All results below come from a machine-learned surrogate that estimates what the named method would give; none is a calculation or measurement. Some random noise has been added.

Our ML-predicted r2SCAN+rVV10 estimate of the relaxed work of adhesion for the interface between Ta(110) and Pd2Si(10-11) (Fe2P structure) containing an amount of N equivalent to 0.18 ML (remark: this method has passed no lab check, and failed one on pairs that react) is about 3.04 J/m².
The ML-predicted HSE06 result for the complex binding energy (sum of the two neutral formation energies minus that of the neutral pair) of the Ru adatom and an adsorbed B atom on neighbouring sites in monolayer WS2 is 3.2 eV.
Checked the ML-predicted HSE06 neutral-pair binding energy (positive when the pair is more stable than its separate neutral parts) for the Zr_i defect adjacent to O on the Si sublattice in silicon and got 2.8 eV.
Property: segregation energy; system: interstitial Hf located at the Si(001)/Ti2Pd3 boundary (remark: an idealized interface); ML-predicted r2SCAN value: -2.6 eV.
The dopant segregation energy (best interface site relative to the semiconductor interior, negative if the interface is preferred) for the IrGe/Si(111) heterointerface hosting a single P atom replacing Si (remark: an idealized interface), according to ML-predicted r2SCAN, is -0.3 eV.
Within ML-predicted HSE06, the neutral-pair binding energy for the product of interstitial O falling into a vacancy on the Be sublattice in BeO comes to about 4.56 eV.
